Neural-network predictions.

Calculations on B2W2O9 (space group P2/c) with ML-HSE06 yield a ΔEf of -2.17 eV per atom. With ML-LDA, we obtain for Si₄Ni₁₆B₂Pd (space group P3m1, trigonal) a ΔEf of -0.43 eV per atom.